Estimates for ideal, clean interfaces

orthorhombic InS (101) grown on orthorhombic OsAs₂ (010) was studied in ML-estimated r2SCAN+rVV10, where its interfacial work of separation equals 1 J m-2.
Zr(0001) on Sc-ended ScB2(0001) (aluminium diboride structure) was studied in ML-estimated r2SCAN+rVV10 (remark: this method has passed no lab check, and failed one on pairs that react), where its interfacial work of separation equals 3.08 J m-2.
α-Th (100) grown on cubic AuZn (100) was studied in ML-estimated r2SCAN+rVV10, where its interfacial work of separation equals 3.12 J m-2.
Within ML-estimated r2SCAN+rVV10, WC-type MoP (101̄1) grown on bcc Na (110) is found to have an interfacial work of separation of 1.41 J m-2.